Estimates, from a fitted model

Columns: ML-estimated bandgap [electronvolts]; ML-estimated total thermal conductivity [W/(m K)]; ML-estimated Hill shear modulus [gigapascals]; ML-estimated Debye temperature θ_D [K]
Co₂La₂O₃Te₂ 1.24 2.54 35 248
Cu₁.₉₅ZnGe₀.₃₇Si₀.₆₄Se₃.₈S₀.₂ 1.75 1.63 29 273
As₁.₉N₀.₁S₃ 2.42 1.48 11 199
Cl₁₁Hg₅K 3.87 0.374 6.6 120
AsBeOPr 1.88 5.5 57 386
K₄Zr₃S₀.₁Se₁₄.₉ 1.86 1.04 13 190
HgSe₂Sr 1.62 0.64 19 175
Sr₂.₃Ba₀.₇ZnIrO₆ 0.85 1.71 45 334
Pb₀.₉₂Ba₀.₀₈Br₂ 3.64 0.381 7.8 115
Rb₂Se₃Si 2.71 0.75 7.2 146
SnIn2Te4 0.63 0.65 15 166
Ta₀.₁₂Sb₁.₈₈WO₆ 2.39 2.08 39 311
BaGeS₄Zn 3.55 1.39 20 254
As₀.₇₇Ga₁.₂₃S₃ 2.49 1.76 17 242
V₁.₈₉Cu₀.₁₁O₃ 0.67 5.01 76 597
MgNb0.08Ta1.92O6 4.19 5.1 100 525
Al₀.₃Fe₂.₇TeO₆ 2.40 2.68 42 413
Cu₂GeO₄Tl₂ 2.05 1.18 18 202
Zn₀.₇Cd₀.₃I₂ 3.80 0.79 7.5 123
CuO₆Rb₂Se₂ (No. 166) 2.72 1.58 15 239
Cd0.19Hg0.81Te 0.12 0.94 14 140
O₇Rb₂SrV₂ 3.29 1.46 17 279
Cd0.89Zn0.11S 2.51 6.2 19 226
FeMn1.9O3.92Cl0.08 1.69 4.89 52 483